These calculated values have been blurred a little, so none is exact

Task: estimate the approximate HSE06 result for C on O's site next to Ca on Zr's site in m-ZrO2 (remark: the host may rearrange around C_O–Ca_Zr(+1)).
Answer: ε(+1/-1) referenced to the valence band edge 3.35 eV

Task: estimate the approximate HSE06 result for the F_O-Sn_Zn pair in wurtzite ZnO.
Answer: transition level above valence band (+3/+1) 1.71 eV

Task: estimate the approximate HSE06 result for a single Si vacancy paired with P substituting for Si at nearest-neighbour distance in zinc-blende SiGe [F-43m] (an ordered alloy) (remark: P_Si–v_Si(-1) can rearrange into a lower defect; P_Si–v_Si can rearrange into a lower defect).
Answer: thermodynamic charge transition level (0/-1) from the valence band 0.8 eV

Q: What does approximate HSE06 give for the nearest-neighbour configuration of F occupying one O site and one N atom in place of a host O atom in rhombohedral LaAlO3?
A: The transition level for +5/+4 relative to the VBM is 0.98 eV.

Task: estimate the approximate HSE06 result for a H atom at an interstitial site in β-Si3N4.
Answer: +1/-1 charge-state transition energy above the VBM 3.32 eV

Q: What does approximate HSE06 give for the Ba_Hf-Nb_Hf complex in monoclinic HfO2?
A: The transition level above valence band (-1/-2) is 4.27 eV.

Task: estimate the approximate HSE06 result for sodium on the magnesium site next to scandium in place of one magnesium atom in MgO [Fm-3m] (remark: at or just beyond a band edge in HSE06).
Answer: transition level for 0/-1 relative to the VBM 6.64 eV

Task: estimate the approximate HSE06 result for Mg on the Hf site next to Sc on the Hf site in HfZrO4 [Pc] (an ordered alloy) (remark: the host may rearrange around Mg_Hf–Sc_Hf(0)).
Answer: transition level above valence band (0/-1) 0.64 eV

Task: estimate the approximate HSE06 result for substitutional sulfur on the carbon sublattice in 4H-SiC [P63mc].
Answer: location of ε(+2/+1) above the valence band edge 2.53 eV

Task: estimate the approximate HSE06 result for an O atom at an interstitial site in bixbyite In2O3.
Answer: energy of the 0/-2 transition above the valence band top 2.49 eV

Q: What does approximate HSE06 give for the C_Al-Si_Al complex in α-Al2O3 [R-3c]?
A: The energy of the 0/-1 transition above the valence band top is 5.94 eV.

Q: What does approximate HSE06 give for Zn substituting for Si and one O atom in an interstitial position side by side in diamond cubic Si?
A: The transition level above valence band (0/-1) is 1.01 eV.

Task: estimate the approximate HSE06 result for the C_N-Fe_Ga complex in wurtzite GaN [P63mc].
Answer: 0/-1 ionization level above the VBM 1.5 eV

Task: estimate the approximate HSE06 result for an extra, interstitial H atom in cubic Sc2O3 [Ia-3].
Answer: transition level for +1/-1 relative to the VBM 3.36 eV

Task: estimate the approximate HSE06 result for a complex of one Mg atom in place of a host Al atom and Ca on the Al sublattice at nearest-neighbour separation in wurtzite AlN [P63mc].
Answer: transition level above valence band (-1/-2) 1.77 eV

Task: estimate the approximate HSE06 result for a complex of substitutional Ge on the Y sublattice and N at an O site in bixbyite Y2O3.
Answer: thermodynamic +1/0 level above the valence band 1.86 eV

Q: What does approximate HSE06 give for substitutional Zn on the Ga site and Ca on the Ga sublattice side by side in monoclinic Ga2O3 (remark: the host may rearrange around Ca_Ga–Zn_Ga(+1))?
A: The E(+1/0) − E_VBM is 0.61 eV.

Task: estimate the approximate HSE06 result for As on Ga's site next to Sn on Ga's site in zinc-blende GaAs [F-43m].
Answer: ε(+3/+2) above the valence band maximum 0.78 eV

Q: What does approximate HSE06 give for a single F atom replacing O next to a single F interstitial in α-quartz SiO2?
A: The position of the 0/-2 level above the VBM is 7.52 eV.

Task: estimate the approximate HSE06 result for the Si_La-Si_La complex in hexagonal La2O3 (remark: the host may rearrange around Si_La–Si_La(-2)).
Answer: transition level above valence band (0/-2) 4.29 eV

Q: What does approximate HSE06 give for a vacancy on the Hf sublattice paired with P substituting for Si at nearest-neighbour distance in hafnon, HfSiO4 (remark: P_Si–v_Hf can rearrange into a lower defect)?
A: The E(-1/-3) − E_VBM is 2.13 eV.

Task: estimate the approximate HSE06 result for the Ga_Ge-N_O complex in rutile GeO2 (remark: Ga_Ge–N_O(+4) may not be converged; Ga_Ge–N_O(+3) has rearranged away from the named sites).
Answer: transition level above valence band (+4/+3) 1.03 eV